Estimates, from a fitted model

For each compound: ML-estimated band-gap energy [eV]; ML-estimated H_V [GPa]
RbVS₂: 1.1 2.3
Sr₀.₉Ca₀.₁SnO₃: 4.3 10
CsCuPTe₃: 1.1 1.5
CsDyPb₂S₄: 1.8 1.4
KTbS4: 2.4 2.4
Ge₃Se₂Cr: 0.57 2.9
Sr₂C(CsCl)₂: 1.5 1.3
CsGd₉(Cd₂Se₉)₂: 2.0 2.2
Ag₂PI₃O₁₁: 3.2 2.5
Cu₂GaTeS₂: 1.2 2.7
Bi₀.₉Gd₀.₁TeO₄: 3.2 4.6
Si0.2Zr0.8S2: 2.1 4.4
P₂Pt₃S₈: 2.1 2.1
RbInSn₂Se₆: 1.8 1.4
trigonal Sr₃Mn₂TeO₉ (P3̄c1, trigonal): 1.8 9
Ba₂ZnAg₂(SeO)₂: 1.8 2.6
RbGd₀.₀₂Pr₁.₉₈CuSe₄: 1.5 2.1
Na₀.₃K₀.₇AsSe₂: 1.9 0.69
SrLiP: 2.1 3.9
Cs₂Pt(BrO₃)₆: 2.7 2.0
MnBi₀.₅Sn₁.₅Se₄: 0.75 1.4
Cu2ZnSn0.26Ge0.74S4: 1.9 3.7
BaFe₂SnSe₄: 0.67 1.7
AsCsS3: 2.5 0.77